Estimates, from a fitted model

Columns: ML-estimated Young's modulus [GPa]; ML-estimated atomic volume [Å³/atom]
B4MoRu2 418, 9.50
Dy5Mg5In12Fe4Pt6 109, 20.1
VS7 22.8, 22.5
Nb2SnN 195, 15.16
Hf0.3Nb0.7B2 547, 9.16
Mn3Pd 152, 14.43
ordered ZrSn0.5Si0.5 174, 20.0
EuPd13 132, 15.85
LuNi0.99Co0.01Sb 151, 20.0
NaCdInSe3 29.9, 28.4
cubic V1.02Fe0.98 (#221) 191, 12.26
tetragonal YFe9.6Mo2.4 (#139) 205, 13.32
MnIr2 372, 13.89
BaK2Ir2Bi2O9 96, 15.54
EuBi2 49.2, 31.8
Nb3.45Pt0.55 203, 17.54
Ta0.7V0.3C 505, 10.56
TiC0.028In0.112N0.77 328, 11.05
Mg0.12Zn0.88O 116, 12.05
Ti3Si 185, 15.87
H0.17Ti0.83B2 522, 8.13
tetragonal BaLi2N2O2 (#141) 57, 13.31
TaNCr1.97Fe0.03O8 171, 11.41
SrScZn3GaO7 141, 12.57